Learned estimates of DFT results for known or invented materials (not calculations).

| compound | space group | method | 550 nm reflectance [%] |
|---|---|---|---|
| NaPbPd6O8 | P4/m | ML-r2SCAN | 36 |
| orthorhombic Mg12GePd4Pt | #71 | ML-r2SCAN+rVV10 | 67 |
| monoclinic Au2Zr3TaSc6 | #12 | ML-r2SCAN | 56 |
| trigonal Mn2C | #162 | ML-r2SCAN | 50 |
| triclinic In3Co2 | #2 | ML-r2SCAN | 55 |
| hexagonal Lu2Mn3Ga3B4 | #191 | ML-r2SCAN | 50 |
| YAl8 | I4/mmm | ML-r2SCAN | 79 |
| monoclinic CrMn4Ga | #12 | ML-r2SCAN | 48 |
| hexagonal Re2IrB6 | #189 | ML-r2SCAN | 42 |
| Au4Cu3In | I4/mmm | ML-r2SCAN | 61 |
| monoclinic Y8ZnSn2 | #12 | ML-r2SCAN | 49 |
| Hf9NbV2Ir6 | Cmmm | ML-r2SCAN | 55 |
| monoclinic Ni6AgAu5 | #10 | ML-r2SCAN | 60 |
| Mg4PtZn2 | R-3m | ML-r2SCAN | 71 |
| cubic Cu5(CRh2)3 | #229 | ML-r2SCAN | 59 |
| tetragonal Y2Ga3ZnGe4 | #115 | ML-r2SCAN | 63 |
| tetragonal YbF2 | #136 | ML-r2SCAN | 11 |
| orthorhombic Nb12Se3Si | #47 | ML-r2SCAN | 59 |
| La2ZrSi2 | P-31m | ML-r2SCAN | 50 |
| trigonal Sr2V4In5Si5 | #156 | ML-r2SCAN | 52 |
| Y7Al14Ga10Sn3 | C2 | ML-r2SCAN | 66 |
| Ni26RhPt50Cu | P3 | ML-r2SCAN | 67 |
| orthorhombic PtZn3 | #62 | ML-r2SCAN | 60 |
| Mg2ZrIrP2O2 | P-4m2 | ML-r2SCAN | 32 |
| Sc5Ni2Mn4 | Pbam | ML-r2SCAN | 49 |
| monoclinic Cu5Ir6Zn | #10 | ML-r2SCAN | 66 |
| orthorhombic Ba6Ir5Ga | #71 | ML-r2SCAN | 49 |
| HgAs2 | Cmcm | ML-r2SCAN+rVV10 | 48 |
| orthorhombic Ba2NiSi3 | #69 | ML-r2SCAN | 32 |
| triclinic Pd4Ag5Si | #2 | ML-r2SCAN | 58 |
| orthorhombic Mg8Au3Sn2 | #65 | ML-r2SCAN | 56 |
| orthorhombic Sc2Ag3In3 | #47 | ML-r2SCAN | 51 |